Surrogate-model predictions

compound, system, functional, migration barrier [eV]
tetragonal tin monoxide, "vanadium diffusing interstitially, q = 0", ML-r2SCAN, 0.87
AlAs (aluminum arsenide), "O diffusing interstitially, q = 0", ML-estimated r2SCAN, 2.06